Compound	Functional	n-type Schottky barrier height [eV]
Cu(001)–LaGaO3(120) interface	ML-r²SCAN+rVV10 with HSE06 band edges	2.34
Ag(001) on LiTaO3(11−20) (lithium niobate structure)	ML-r²SCAN+rVV10 with HSE06 band edges	1.14
Bi(0001)–α-cristobalite-type SiO2(001) interface	ML-r²SCAN+rVV10 with HSE06 band edges	3.04
Re(0001) on SiO2(100) (rutile structure)	ML-r²SCAN+rVV10 with HSE06 band edges	2.92
Ca(111)–Li3PO4(010) interface	ML-r²SCAN+rVV10 with HSE06 band edges	2.46
Pb(001)–KTaO3(110) interface	ML-r²SCAN+rVV10 with HSE06 band edges	-0.48
TiN(001)–Ca-terminated CaZrO3(010) interface	ML-r²SCAN+rVV10 with HSE06 band edges	0.92
NiAl(110)–SnO2(101) interface	ML-r²SCAN+rVV10 with HSE06 band edges	-0.22
CuZn(110)–YTaO4(−111) interface	ML-r²SCAN+rVV10 with HSE06 band edges	1.73
RuAl(110)–YTaO4(010) interface	ML-r²SCAN+rVV10 with HSE06 band edges	1.18
Ga(010)–Hf-terminated SrHfO3(010) interface	ML-r²SCAN+rVV10 with HSE06 band edges	2.36
Au(111)–Ta2O5(110) interface	ML-r²SCAN+rVV10 with HSE06 band edges	2.71
Cd(0001)–CaF2(111) interface	ML-r²SCAN+rVV10 with HSE06 band edges	3.48
Sb(0001)–SnO2(100) interface	ML-r²SCAN+rVV10 with HSE06 band edges	-0.59
Cd(0001)–Mg2SiO4(100) interface	ML-r²SCAN+rVV10 with HSE06 band edges	3.17
Mo(110)–LiF(110) interface	ML-r²SCAN+rVV10 with HSE06 band edges	5.43
Na(110)–polar orthorhombic hafnia-type ZrO2(110) interface	ML-r²SCAN+rVV10 with HSE06 band edges	1.05
TiAl(101)–ZnWO4(010) interface	ML-r²SCAN+rVV10 with HSE06 band edges	0.35
CuPd(110)–rutile-type SiO2(110) interface	ML-r²SCAN+rVV10 with HSE06 band edges	3.72
Co(0001)–anatase-type TiO2(101) interface	ML-r²SCAN+rVV10 with HSE06 band edges	0.18
Cu(001) on CdF2(110) (fluorite structure)	ML-r²SCAN+rVV10 with HSE06 band edges	0.69
Ga(010)–SnO2(110) interface	ML-r²SCAN+rVV10 with HSE06 band edges	-0.38
Re(0001)–corundum-type In2O3(0001) interface	ML-r²SCAN+rVV10 with HSE06 band edges	-0.37
Cu(111) on LaInO3(100) (orthorhombic perovskite structure)	ML-r²SCAN+rVV10 with HSE06 band edges	1.58